Approximate values from a learned model for materials that may not exist (not calculations).

Q: What does ML-r²SCAN with hybrid band edges give for amorphous Y0.9Al0.1O1.5 on Si3Ge (remark: a learned potential made the glass; this method failed a lab check)?
A: The conduction band offset ΔEc (positive if lower in the semiconductor) is 1.96 eV.